Estimated by a model fitted to DFT

Compound	Symmetry	Case	Functional	Result
TiO2	-	+1 state of interstitial Al, rutile	ML-estimated r2SCAN	rate-limiting migration barrier 1.17 eV
ZnSe	F-43m	Pt_int in charge state 0, zinc-blende	ML-r2SCAN	energy barrier for diffusion (excluding formation) 0.67 eV
ZrSiO4	-	interstitial Fe atom, q = +1, zircon-type	estimated r2SCAN	diffusion barrier 0.39 eV
bulk 2H-WSe2	-	interstitial Sb in the -1 charge state	ML-predicted HSE06	long-range migration barrier 1.11 eV
Si	Fd-3m	interstitial Sn diffusion, diamond-cubic, charge +1	estimated r2SCAN	diffusion barrier 1.14 eV
Y2O3	Ia-3	sulfur migration by the interstitial mechanism, bixbyite, charge 0	surrogate HSE06	diffusion barrier 1.36 eV
polar orthorhombic HfO2	-	interstitial N atoms carrying total charge -3	ML-estimated r2SCAN	migration barrier 1.25 eV
AlAs	F-43m	+2 state of interstitial Pd atoms, zinc-blende	ML-estimated HSE06	energy barrier for diffusion (excluding formation) 0.86 eV
Si2N2O	Cmc21	Ru migration by the interstitial mechanism, orthorhombic, charge 0	estimated r2SCAN	energy barrier for diffusion (excluding formation) 0.72 eV
YF3	-	interstitial Cr atom, q = +3, orthorhombic	ML-HSE06	long-range migration barrier 1.86 eV
rutile SnO2	-	S_O bound to a nearest-neighbour O vacancy in the 0 charge state	ML-r2SCAN	migration barrier 2.94 eV
fcc Rh	-	In substituting Rh and migrating via a Rh vacancy	ML-estimated r2SCAN	long-range migration barrier 1.98 eV
Ge	-	vacancy-mediated Ni_Ge (V_Ge partner) in charge state +1, diamond-cubic	surrogate HSE06	long-range migration barrier 0.99 eV
β-Si3N4	-	Cr_int carrying total charge +3	estimated r2SCAN	migration energy 0.53 eV
GeO2	P42/mnm	gallium hopping via vacancies, rutile, on Ge's site, paired with a vacancy of Ge, charge -5	ML-predicted r2SCAN	activation energy for migration 2.5 eV
zinc-blende ZnS	-	+1 state of Nb_Zn bound to a nearest-neighbour Zn vacancy	ML-r2SCAN	activation energy for migration 1.71 eV